Estimates, from a fitted model

# ML-estimated volume per atom [Å³]; ML-estimated formation enthalpy [eV/atom]; ML-estimated thermal conductivity [W m⁻¹ K⁻¹]; ML-estimated hardness [GPa]
As<sub>2</sub>Cu<sub>4</sub>Na: 16.23, -0.18, 10, 2.0
Ge<sub>3</sub>Hg<sub>3</sub>LiO<sub>14</sub>Sc<sub>3</sub>: 12.79, -2.23, 1.9, 5.7
Ag<sub>3</sub>CsSe<sub>5</sub>Tm<sub>2</sub> (Cmcm): 25.8, -1.24, 0.58, 1.4
Cs<sub>3</sub>Fe<sub>2</sub>Se<sub>4</sub>: 34.2, -1.02, 1.1, 1.1
Cu<sub>6</sub>MnO<sub>8</sub>S: 11.96, -1.09, 1.9, 3.6
MnO<sub>3</sub>: 13.31, -1.03, 5.0, 3.9
B3SF15: 12.80, -2.51, 1.9, 1.5
In<sub>8</sub>Ir<sub>2</sub>S: 22.6, -0.31, 2.4, 3.0
CoH7NCuCO5: 8.99, -0.91, 1.5, 2.0
SiH<sub>7</sub>C<sub>3</sub>BrO: 11.90, -0.42, 1.9, 1.3
H<sub>8</sub>MgN<sub>2</sub>O<sub>6</sub>Zr<sub>3</sub>: 9.21, -1.82, 2.1, 5.4
C<sub>3</sub>Ca<sub>3</sub>IrO<sub>3</sub> (P6<sub>3</sub>/m): 15.48, -1.71, 3.5, 5.3
CeGa<sub>13</sub>Sr<sub>3</sub>: 21.6, -0.46, 14, 3.9
MnTi: 14.03, -0.27, 23, 5.2
CeHSe: 19.53, -1.63, 2.9, 4.2
Hg<sub>3</sub>O<sub>8</sub>Sb<sub>2</sub>: 13.68, -1.10, 2.5, 4.1
BaSe<sub>3</sub>Ta: 26.3, -1.48, 2.8, 2.0
Ca<sub>6</sub>Cu<sub>4</sub>Ho<sub>8</sub>O<sub>27</sub>Ta<sub>2</sub>: 12.54, -3.17, 1.9, 8
LiNdSe2: 24.4, -1.89, 1.9, 2.0
Cl<sub>2</sub>O<sub>12</sub>S<sub>4</sub>Zn<sub>5</sub>: 14.97, -1.53, 1.9, 3.2
Bi<sub>3</sub>F<sub>12</sub>La: 14.29, -2.88, 0.72, 1.9
Al<sub>8</sub>CaS<sub>13</sub>: 19.01, -1.45, 1.9, 4.3
Gd5Rh3: 23.8, -0.65, 5.6, 2.5
C<sub>4</sub>N<sub>4</sub>NaTl: 19.91, 0.21, 1.5, 1.1